Machine-learning estimates, not calculations

| Formula | Symmetry | System | Method | Result |
|---|---|---|---|---|
| sapphire (Al$_2$O$_3$) | - | $\mathrm{La_{Al}}$-$\mathrm{B_{Al}}$ associate | surrogate DFT-HSE06 | binding energy (isolated defects minus complex) for ($\mathrm{B_{Al}}$–$\mathrm{La_{Al}}$)$^{•••}$ from $\mathrm{B_{Al}}^{•}$ + $\mathrm{La_{Al}}^{••}$ 0.43 eV |
| o-HfO$_2$ | Pca2$_1$ | $\mathrm{Hf_{i}}$-$\mathrm{Sn_{Hf}}$ associate | surrogate DFT-HSE06 | binding energy (isolated defects minus complex) for ($\mathrm{Sn_{Hf}}$–$\mathrm{Hf_{i}}$)′ from $\mathrm{Sn_{Hf}}$′′ + $\mathrm{Hf_{i}}^{•}$ 1.57 eV |